Surrogate-model predictions

Pm-3m ErMg(100) on P63/mmc AuSn(0001); estimated r²SCAN+rVV10; work of separation 3.37 J/m2
calcium(111)/rock salt-structured potassium bromide (110) interface; estimated r²SCAN+rVV10 (remark: this method failed a lab check: a work of adhesion's change between two substrates); work of separation 0.37 J/m2
calcium molybdate (112) on an Ag2BaSnS4(001) substrate; estimated r²SCAN+rVV10; work of separation 0.78 J/m2
copper(110) on a Nb3Se4(11-20) substrate; estimated r²SCAN+rVV10; work of separation 1.26 J/m2
Pm-3m ErMg(110) on R-3 La4Ti3O12(01-12); estimated r²SCAN+rVV10 (remark: this method failed a lab check: work of separation); work of separation 1.77 J/m2
Zr5Al3C(10-10) on a copper niobium selenide (110) substrate; estimated r²SCAN+rVV10 (remark: this method failed a lab check: work of separation); work of separation 1.97 J/m2
Pd4Se(001) on a tantalum diantimonide (001) substrate; estimated r²SCAN+rVV10; work of separation 3.96 J/m2
TmTl(110) on a scandium tantalate (010) substrate; estimated r²SCAN+rVV10 (remark: this method failed a lab check: work of separation); work of separation 1.61 J/m2
Pm-3m Sc3InN(110) on Fm-3m LiBr(110); estimated r²SCAN+rVV10 (remark: this method failed a lab check: work of separation); work of separation 0.84 J/m2
Nb3Au(100) on a titanium dioxide (112) (I41/amd) substrate; estimated r²SCAN+rVV10 (remark: this method failed a lab check: work of separation); work of separation 2.79 J/m2
Co(0001) on LiYF4(112) (scheelite structure); estimated r²SCAN+rVV10 (remark: this method failed a lab check: a work of adhesion's change between two substrates); work of separation 0.57 J/m2
beryllium(0001)/B-terminated aluminium diboride-structured magnesium diboride (0001) interface; estimated r²SCAN+rVV10 (remark: this method has passed no lab check, and failed one on pairs that react); work of separation 4.32 J/m2
Pnma YScO3(001) on P213 ZrOS(110); estimated r²SCAN+rVV10; work of separation 2.06 J/m2
Fm-3m Co(100) on I4/mmm Ba2HfS4(001); estimated r²SCAN+rVV10 (remark: this method failed a lab check: work of separation); work of separation 1.35 J/m2
rhenium(10-11) on a TiAlN2(001) [rock salt (100)] substrate; estimated r²SCAN+rVV10; work of separation 3.76 J/m2
BaPd(111) on a ZrPtGe(001) substrate; estimated r²SCAN+rVV10; work of separation 2.19 J/m2
Ti2GaC(0001) on a PdCu3(110) substrate; estimated r²SCAN+rVV10; work of separation 4.25 J/m2
SrAgP(0001) on a barium aluminate (0001) substrate; estimated r²SCAN+rVV10; work of separation 1.59 J/m2
Pm-3m TmTl(100) on P4/nmm PbBrF(001); estimated r²SCAN+rVV10 (remark: this method failed a lab check: work of separation); work of separation 1.59 J/m2
YNiBi(110) on an antimony trisulfide (100) substrate; estimated r²SCAN+rVV10; work of separation 1.06 J/m2
Pm-3m RbCaF3(110) on F-43m AlSb(100); estimated r²SCAN+rVV10; work of separation 0.72 J/m2
P63/mmc Zr2InN(0001) on P63/mmc Ti2AlN(0001); estimated r²SCAN+rVV10; work of separation 4.21 J/m2
R-3m Ti5Al2C3(0001) on F-43m ZnS(100); estimated r²SCAN+rVV10 (remark: this method failed a lab check: work of separation); work of separation 2.96 J/m2
ruthenium diboride (001) on a dihafnium silicide (001) substrate; estimated r²SCAN+rVV10; work of separation 4.72 J/m2
silver gallium sulfide (101) on a calcium selenide (100) substrate; estimated r²SCAN+rVV10; work of separation 0.5 J/m2
Hf3Si2(110) on an aluminum nitride (11-20) substrate; estimated r²SCAN+rVV10 (remark: this method failed a lab check: work of separation); work of separation 2.65 J/m2
iron(110) on a Ba3P4(110) substrate; estimated r²SCAN+rVV10 (remark: this method failed a lab check: work of separation); work of separation 1.76 J/m2
SrHg(111) on a MgCu2(110) substrate; estimated r²SCAN+rVV10; work of separation 1.89 J/m2
dititanium oxide (01-11) on a rubidium fluoride (100) substrate; estimated r²SCAN+rVV10 (remark: this method failed a lab check: work of separation); work of separation 0.52 J/m2
titanium disilicide (001) (Cmcm) on a Sr4P2O(001) substrate; estimated r²SCAN+rVV10 (remark: this method failed a lab check: work of separation); work of separation 0.94 J/m2
chromium aluminum carbide (0001) on a LaNi2(111) substrate; estimated r²SCAN+rVV10; work of separation 3.04 J/m2
erbium(10-10) on a Mo3Al2C(100) substrate; estimated r²SCAN+rVV10; work of separation 3.79 J/m2